Neural-network predictions for possibly hypothetical materials (not first-principles results).

Cs4BiSb3 in P21, bismuth-site vacancy (VBi) by ML-HSE06 (remark: further charges may be stable) => donor level (0/+) above Ev 0.62 eV
MgCN2 in I-42d, nitrogen self-interstitial (N_i) by ML-HSE06 (remark: further charges may be stable) => donor level (0/+) above Ev 1.41 eV
Ta4Co5As5 in I-4, selenium replacing arsenic (SeAs) by ML-DD-RSH-CAM (remark: further charges may be stable) => donor level (0/+) above Ev 1.77 eV
Ca3Al2P4 in C2/c, Mn on Al's site by ML-HSE06 (remark: further charges may be stable) => donor level (0/+) above Ev 0.05 eV
MgGeO3 in C2/c, lithium replacing magnesium (LiMg) by ML-r²SCAN with HSE06 band edges (remark: further charges may be stable) => donor level (0/+) above Ev 0.47 eV
PrOCl in P4/nmm, praseodymium self-interstitial (Pr_i) by ML-HSE06 (remark: further charges may be stable; 4f levels left out) => donor level (0/+) above Ev 4.70 eV
LiAlS2 in I-42d, antisite aluminum on the sulfur sublattice (AlS) by ML-r²SCAN+rVV10 with HSE06 band edges (remark: further charges may be stable) => donor level (0/+) above Ev 2.75 eV
cubic KY3F10, hafnium replacing yttrium (HfY) by ML-HSE06 (remark: further charges may be stable) => donor level (0/+) above Ev 7.96 eV